Estimates for ideal, clean interfaces

Within ML-r²SCAN+rVV10, I41/a CaZnF4(101) on Pmc21 AlInN2(100) [wurtzite (11-20)] is found to have a work of separation of 1.98 J/m².
V5Si3(110)/SiO2(001) (I-42d) was studied in ML-r²SCAN+rVV10 (remark: this method failed a lab check: work of separation), where its work of separation equals 2.48 J/m².
CuPd(110) on a V2O5(001) substrate was studied in ML-r²SCAN+rVV10 (remark: this method failed a lab check: a work of adhesion's change between two substrates), where its work of separation equals 0.89 J/m².
Within ML-r²SCAN+rVV10, P63/mmc Hf(10-10) on Fm-3m SrS(100) (remark: this method failed a lab check: work of separation) is found to have a work of separation of 1.3 J/m².
I4/mcm Ta5Si3(110) on Im-3m Ta(100) was studied in ML-r²SCAN+rVV10, where its work of separation equals 4.56 J/m².
Within ML-r²SCAN+rVV10, PtGe(011)/FePt(101) is found to have a work of separation of 2.43 J/m².
Within ML-r²SCAN+rVV10, Fm-3m TbAs(100) on C2/m Ni3Sn4(001) is found to have a work of separation of 1.3 J/m².
Within ML-r²SCAN+rVV10, F-43m GaN(111)B on P42/nmc HfO2(101) is found to have a work of separation of 2.8 J/m².
K3Sb(10-11)/hexagonal MoTe2(0001) was studied in ML-r²SCAN+rVV10, where its work of separation equals 0.33 J/m².
Ti5Si3(10-11)/PdHg(110) was studied in ML-r²SCAN+rVV10, where its work of separation equals 3 J/m².
Within ML-r²SCAN+rVV10, Pm-3m LaCd(100) on P-421m BaTe3(001) (remark: this method failed a lab check: work of separation) is found to have a work of separation of 2.6 J/m².
Within ML-r²SCAN+rVV10, I4/mmm WSi2(001) on F-43m ErAuSn(110) (remark: this method failed a lab check: work of separation) is found to have a work of separation of 2.68 J/m².
AgI(100)/Ca4Sb2O(001) was studied in ML-r²SCAN+rVV10, where its work of separation equals 0.66 J/m².
Within ML-r²SCAN+rVV10, Ni(001) on a VSi2(0001) substrate (remark: this method has passed no lab check, and failed one on pairs that react) is found to have a work of separation of 4.92 J/m².
Within ML-r²SCAN+rVV10, LuPd(110)/PdAs2(110) is found to have a work of separation of 2.76 J/m².
V(110) on a Sr2TiO4(001) substrate was studied in ML-r²SCAN+rVV10 (remark: this method failed a lab check: a work of adhesion's change between two substrates), where its work of separation equals 1.59 J/m².
I4/mmm VNi3(112) on Fm-3m Au(111) was studied in ML-r²SCAN+rVV10, where its work of separation equals 3.42 J/m².
Within ML-r²SCAN+rVV10, NdTe(100)/NiSb2(010) is found to have a work of separation of 1.13 J/m².
Within ML-r²SCAN+rVV10, Pmmn TaNi3(100) on Im-3m Ta(110) is found to have a work of separation of 5.16 J/m².
Pm-3m HfRu(111) on Fd-3m SrPd2(100) was studied in ML-r²SCAN+rVV10, where its work of separation equals 3.04 J/m².
Within ML-r²SCAN+rVV10, TaSe3(001)/TaTe4(100) is found to have a work of separation of 0.32 J/m².
δ-NbN(100)/Fe(100) was studied in ML-r²SCAN+rVV10, where its work of separation equals 2.79 J/m².
Nb4AlC3(0001)/K3Bi(10-10) was studied in ML-r²SCAN+rVV10 (remark: this method failed a lab check: work of separation), where its work of separation equals 0.95 J/m².
Within ML-r²SCAN+rVV10, Zr3GeO8(001)/YN(100) is found to have a work of separation of 1.6 J/m².
Fddd TiGe2(111) on I41/amd NbBO4(110) was studied in ML-r²SCAN+rVV10 (remark: this method failed a lab check: work of separation), where its work of separation equals 0.81 J/m².
RuAl(100)/PdSb2(100) was studied in ML-r²SCAN+rVV10, where its work of separation equals 3.46 J/m².
TaGe2(10-10)/HfRu(100) was studied in ML-r²SCAN+rVV10, where its work of separation equals 4.22 J/m².
Within ML-r²SCAN+rVV10, ZrW2(110)/W2B(101) is found to have a work of separation of 6.91 J/m².
Within ML-r²SCAN+rVV10, Li2S(110)/NbFeSb(110) is found to have a work of separation of 1.44 J/m².
Pt(001) on a Si-ended La2SiO5(010) substrate was studied in ML-r²SCAN+rVV10 (remark: this method failed a lab check: a work of adhesion's change between two substrates), where its work of separation equals 0.95 J/m².
P4/nmm InBi(001) on P4/mmm TaRu(101) was studied in ML-r²SCAN+rVV10, where its work of separation equals 2.05 J/m².
Within ML-r²SCAN+rVV10, LuPd(111)/InSb(111)A (remark: this method failed a lab check: work of separation) is found to have a work of separation of 2.06 J/m².